Estimated by a model fitted to DFT

TiAl3(112) [I4/mmm]/Zn2PN3(100) [Cmc21] / surrogate r2SCAN+rVV10 (remark: this method failed a lab check: work of separation) / work of separation per unit area 2 J/m²
Rh2S3(001) [Pbcn]/CsAu(110) [Pm-3m] / surrogate r2SCAN+rVV10 / work of separation per unit area 1 J/m²
NbAs(103) [I41md]/Pb(100) [Fm-3m] / surrogate r2SCAN+rVV10 / work of separation per unit area 1.1 J/m²
FePt(001) [P4/mmm]/RbBr(110) [Fm-3m] / surrogate r2SCAN+rVV10 (remark: this method failed a lab check: work of separation) / work of separation per unit area 0.4 J/m²
P4/mbm YB4(110) on P63mc GaN(10-10) / surrogate r2SCAN+rVV10 (remark: this method failed a lab check: work of separation) / work of separation per unit area 2.5 J/m²
Sr(001)/Si-terminated W5Si3(110) / surrogate r2SCAN+rVV10 (remark: this method has passed no lab check, and failed one on pairs that react) / interface separation energy 1.7 J/m²
Ga2AsP(100) [P-4m2] [zincblende (110)]/BaHfN2(001) [P4/nmm] / surrogate r2SCAN+rVV10 / work of separation per unit area 0.6 J/m²
V3S(110) [I-42m]/LaAlO3(10-14) [R-3c] / surrogate r2SCAN+rVV10 (remark: this method failed a lab check: work of separation) / work of separation per unit area 1.8 J/m²
YPt3(110) [Pm-3m]/HoHg(110) [Pm-3m] / surrogate r2SCAN+rVV10 / work of separation per unit area 3.8 J/m²
LaOCl(001) [P4/nmm]/SrIn2P2(0001) [P63/mmc] / surrogate r2SCAN+rVV10 / work of separation per unit area 0.5 J/m²
P42/mnm CrO2(110) on Pnma BiCuS2(001) / surrogate r2SCAN+rVV10 (remark: this method failed a lab check: work of separation) / work of separation per unit area 1 J/m²
R-3c IrF3(01-12) on P21/c TaON(100) / surrogate r2SCAN+rVV10 / work of separation per unit area 2.2 J/m²
ZrC(100) [Fm-3m]/Ti5Si4(001) [P41212] / surrogate r2SCAN+rVV10 / work of separation per unit area 3.1 J/m²
BaF2(110) [Fm-3m]/BaMg2Bi2(0001) [P-3m1] / surrogate r2SCAN+rVV10 / work of separation per unit area 0.8 J/m²
P63/mmc Ta2AlC(0001) on P42/mnm IrO2(100) / surrogate r2SCAN+rVV10 / work of separation per unit area 5.5 J/m²
V(110)/TiO2-terminated BaTiO3(001) / surrogate r2SCAN+rVV10 (remark: this method failed a lab check: a work of adhesion's change between two substrates) / interface separation energy 3.4 J/m²